## Sc2Co21Be6 [Fm-3m]
ML-r2SCAN meta-GGA results
vibrational free energy at 200 K: 34 meV/atom

## rhombohedral Cu2SiZn [R-3m]
ML-r2SCAN meta-GGA results
vibrational free energy at 200 K: 9 meV/atom

## Ca2Mg3Zn2Cu4HgO12 [I-4m2]
ML-r2SCAN meta-GGA results
vibrational free energy at 200 K: 48 meV/atom

## triclinic F8MgO2V2 [P-1]
ML-r²SCAN+rVV10 results
vibrational free energy at 200 K: 53 meV/atom

## monoclinic ClO4STlZn [P2_1/c]
ML-r2SCAN meta-GGA results
vibrational free energy at 200 K: 45 meV/atom

## tetragonal CO5Sc2 [I4_1/amd]
ML-r2SCAN meta-GGA results
vibrational free energy at 200 K: 85 meV/atom

## cubic PdSeTe [P2_13]
ML-r2SCAN meta-GGA results
vibrational free energy at 200 K: -10 meV/atom

## Cs6OBr3 [R-3c]
ML-r2SCAN meta-GGA results
vibrational free energy at 200 K: -41 meV/atom

## K2ZnGe2O6 [C2221]
ML-r2SCAN meta-GGA results
vibrational free energy at 200 K: 46 meV/atom

## beta-Li3Sb
ML-r²SCAN+rVV10 results
vibrational free energy at 200 K: 26 meV/atom

## Ce2GaInO6 [P21/c]
ML-r2SCAN meta-GGA results
vibrational free energy at 200 K: 42 meV/atom

## AgGaSe2 [P3m1]
ML-r2SCAN meta-GGA results
vibrational free energy at 200 K: -15 meV/atom

## BeSi3As2 [Cmc21]
ML-r2SCAN meta-GGA results
vibrational free energy at 200 K: 46 meV/atom

## Na8PbO6 [R-3]
ML-r2SCAN meta-GGA results
vibrational free energy at 200 K: 34 meV/atom

## triclinic Mn(CH4N2S)2(SCN)2 [P-1]
ML-r²SCAN+rVV10 results
vibrational free energy at 200 K: 164 meV/atom

## trigonal Co4Cr2O9 [P-3c1]
ML-r²SCAN+U results
vibrational free energy at 200 K: 75 meV/atom